| Compound | Space group | Theory | Interband contribution to ε2 at 1 eV |
|---|---|---|---|
| Sc2Mg3Ga3 intermetallic | No. 193 | ML-r²SCAN | 39 |